crystal & symmetry & system & method & ionisation energy [eV] \\
\hline
Am3Mn2TeO15 & P-1 & (011) surface plane, from the bulk band edges & ML-HSE06 & 8.37 \\